# Predictions of a model fitted to DFT (not first-principles results)

ML-r2SCAN+rVV10 gives the (201) surface plane of Rb3YNp2S6 (C2/m, No. 12) an ionisation energy of 2.79 eV. ML-DFT-r2SCAN gives the (111) surface of Hf4In2BN (P4/mmm) an E_surf of 1.61 J m⁻². ML-DFT-r2SCAN predicts that the (201) surface of Si2Se (C2/m) has an E_surf of 0.43 J m⁻². ML-r2SCAN+U gives CaCr(VO4)2 (P-3, No. 147) a hole effective mass of 6.1 m0. ML-DFT-r2SCAN predicts that VCr4RuW3 (C2/m, No. 12) has an estimated band-gap energy of 0.00 eV. ML-DFT-HSE06 gives Na4WO5 (I4, No. 79) an E_f of -1.97 eV per atom. ML-DFT-r2SCAN gives Rb2MgPd2O6 (C2/m) an electron effective mass m* of 2.09 m0. ML-DFT-r2SCAN predicts that Ga5As3Se3 (Pmm2) has an ε_elec from r2SCAN of 8.9.